Pd(001) on an orthorhombic perovskite-type CaTiO₃(100) substrate by ML-r²SCAN+rVV10 with HSE06 band edges → electron Schottky barrier 0.61 eV
lead calcium telluride PbCaTe₄ (P4/nbm, tetragonal) by ML-r²SCAN+rVV10 (remark: without LO-TO splitting) → ω_max(Γ) 190 cm⁻¹